Surrogate-model predictions

Compound & Theory & Remark & Result \\
\hline
cubic CuBr (110)/tetragonal PrOI (001) interface & surrogate r²SCAN+rVV10 & - & ideal work of separation (W$_{sep}$) 0.19 J/m2 \\
cubic TiIr$_3$ (110)/cubic TiRe (100) interface & surrogate r²SCAN+rVV10 & - & ideal work of separation (W$_{sep}$) 5.96 J/m2 \\
cubic TiRu (110)/hexagonal SrPd$_5$ (10-10) interface & surrogate r²SCAN+rVV10 & - & ideal work of separation (W$_{sep}$) 4.33 J/m2 \\
Pm-3m HoRh(111) on Pm-3m YPd3(111) & surrogate r²SCAN+rVV10 & - & ideal work of separation (W$_{sep}$) 3.09 J/m2 \\
hexagonal Pd$_2$Si (10-10)/orthorhombic Sr$_2$SnS$_4$ (010) interface & surrogate r²SCAN+rVV10 & this method failed a lab check: work of separation & ideal work of separation (W$_{sep}$) 0.81 J/m2 \\
cubic Cu (100)/hexagonal YCu$_5$ (10-10) interface & surrogate r²SCAN+rVV10 & - & ideal work of separation (W$_{sep}$) 2.88 J/m2 \\
hexagonal LaGa$_2$ (0001)/hexagonal CaAgAs (10-10) interface & surrogate r²SCAN+rVV10 & this method failed a lab check: work of separation & ideal work of separation (W$_{sep}$) 2.34 J/m2 \\
cubic Pb (100)/orthorhombic TaB (111) interface & surrogate r²SCAN+rVV10 & - & ideal work of separation (W$_{sep}$) 1.93 J/m2 \\
rhombohedral PtCoO$_2$ (0001)/hexagonal Tl (10-10) interface & surrogate r²SCAN+rVV10 & - & ideal work of separation (W$_{sep}$) 3.2 J/m2 \\
hexagonal Zr (0001)/cubic BaMoO$_3$ (100) interface & surrogate r²SCAN+rVV10 & - & ideal work of separation (W$_{sep}$) 3.68 J/m2 \\
Be (0001)/W$_2$B (101) interface & surrogate r²SCAN+rVV10 & this method has passed no lab check, and failed one on pairs that react & separation work 4.57 J/m2 \\
P31c Si3N4(10-10) on Pcca BiGaO3(001) & surrogate r²SCAN+rVV10 & - & ideal work of separation (W$_{sep}$) 2.56 J/m2 \\